Sn6Ni6Nb in P6/mmm / ML-r2SCAN / −Re(ε)/Im(ε) at a wavelength of 633 nm: 0.0
Al3IrLa4 in P4/mmm / ML-r2SCAN / −Re(ε)/Im(ε) at a wavelength of 633 nm: 0.1
Ga6CuIrBa2 in R-3m / ML-r2SCAN / −Re(ε)/Im(ε) at a wavelength of 633 nm: 0.0
Cr7Mn6 in R-3m / ML-r2SCAN / −Re(ε)/Im(ε) at a wavelength of 633 nm: 0.0